Estimated by a model fitted to DFT

I4/mmm Rb2CaH4(001) on P4/nmm PrOCl(001)
functional: estimated r²SCAN+rVV10
work of separation: 0.17 J/m²

Sr(111)/antifluorite-structured Na2O(111) interface
functional: estimated r²SCAN+rVV10
remark: this method failed a lab check: a work of adhesion's change between two substrates
work of separation: 0.36 J/m²

P-6m2 MoP(0001) on P4/nmm BaHBr(001)
functional: estimated r²SCAN+rVV10
remark: this method failed a lab check: work of separation
work of separation: 0.74 J/m²

Fm-3m LiBr(110) on P31c Si3N4(10-10)
functional: estimated r²SCAN+rVV10
work of separation: 1.28 J/m²

C2/m Ni3Sn4(20-1) on Fd-3m Y2Ti2O7(110)
functional: estimated r²SCAN+rVV10
remark: this method failed a lab check: work of separation
work of separation: 0.73 J/m²

ScPd3(110) with an Y2BiO2(103) overlayer
functional: estimated r²SCAN+rVV10
work of separation: 1.95 J/m²

LaMg3(110) with a Ti5Si3(10-10) overlayer
functional: estimated r²SCAN+rVV10
work of separation: 2.7 J/m²

SrNiF6(11-20) with a TiSi2(111) [Fddd] overlayer
functional: estimated r²SCAN+rVV10
remark: this method failed a lab check: work of separation
work of separation: 2.32 J/m²

YB12(111) with a LuS(100) overlayer
functional: estimated r²SCAN+rVV10
work of separation: 3.64 J/m²

Pm-3n W(110) on P63/mmc MnBi(10-10)
functional: estimated r²SCAN+rVV10
work of separation: 2.96 J/m²

I4/m Hf5Te4(110) on Fd-3m ZrW2(100)
functional: estimated r²SCAN+rVV10
work of separation: 2.44 J/m²

P-3m1 SnS2(0001) on P212121 ZnO2H2(010)
functional: estimated r²SCAN+rVV10
work of separation: 0.33 J/m²

Ba4As2O(001) with a Ti2AlC(0001) overlayer
functional: estimated r²SCAN+rVV10
remark: this method failed a lab check: work of separation
work of separation: 1.56 J/m²

CaAl4O7(100) with a Ti2InN(0001) overlayer
functional: estimated r²SCAN+rVV10
remark: this method failed a lab check: work of separation
work of separation: 2.26 J/m²

Na2Se(111) with a VNi3(112) overlayer
functional: estimated r²SCAN+rVV10
remark: this method failed a lab check: work of separation
work of separation: 0.87 J/m²

Bi(0001) with a SrPd5(11-21) overlayer
functional: estimated r²SCAN+rVV10
work of separation: 1.67 J/m²

BaF2(110) with a Pd3S(001) overlayer
functional: estimated r²SCAN+rVV10
remark: this method failed a lab check: work of separation
work of separation: 0.6 J/m²

Au(111)/ilmenite-structured MgTiO3(0001) interface
functional: estimated r²SCAN+rVV10
remark: this method failed a lab check: a work of adhesion's change between two substrates
work of separation: 0.76 J/m²

ScF3(100) with an orthorhombic CsPbBr3(010) overlayer
functional: estimated r²SCAN+rVV10
work of separation: 0.59 J/m²

Ti2O(0001) with a ThN(111) overlayer
functional: estimated r²SCAN+rVV10
work of separation: 4.67 J/m²

cubic ZrO2(111) with a Mo3Si(110) overlayer
functional: estimated r²SCAN+rVV10
remark: this method failed a lab check: work of separation
work of separation: 1.67 J/m²

rhombohedral Ga2O3(0001) with a SiTe2(0001) overlayer
functional: estimated r²SCAN+rVV10
remark: this method failed a lab check: work of separation
work of separation: 0.38 J/m²

BaSnO3(110) with a hexagonal Co(10-10) overlayer
functional: estimated r²SCAN+rVV10
remark: this method failed a lab check: work of separation
work of separation: 2.25 J/m²

Ba3V2O8(0001) with a Ba3Nb2O8(0001) overlayer
functional: estimated r²SCAN+rVV10
work of separation: 1.48 J/m²

Ba4Sb2O(001) with a LuS(100) overlayer
functional: estimated r²SCAN+rVV10
remark: this method failed a lab check: work of separation
work of separation: 0.58 J/m²

Ba2ZnAs2(010) with a SrSn(001) overlayer
functional: estimated r²SCAN+rVV10
remark: this method failed a lab check: work of separation
work of separation: 0.65 J/m²

P-3m1 Sc2C(0001) on Pnma CaZrO3(001)
functional: estimated r²SCAN+rVV10
remark: this method failed a lab check: work of separation
work of separation: 2.1 J/m²

Im-3m W(110) on I-42m NiSi3P4(102)
functional: estimated r²SCAN+rVV10
remark: this method failed a lab check: work of separation
work of separation: 3.28 J/m²

Rb2S3(010) with an Au(111) overlayer
functional: estimated r²SCAN+rVV10
remark: this method failed a lab check: work of separation
work of separation: 0.73 J/m²

P4/nmm ZrSiSe(001) on P-6m2 TaN(10-10)
functional: estimated r²SCAN+rVV10
work of separation: 0.41 J/m²

Nb4AlC3(0001) with an Au(111) overlayer
functional: estimated r²SCAN+rVV10
work of separation: 3.52 J/m²

Cr(110)/cubic perovskite-structured SrMoO3(110) interface
functional: estimated r²SCAN+rVV10
remark: this method has passed no lab check, and failed one on pairs that react
work of separation: 2.84 J/m²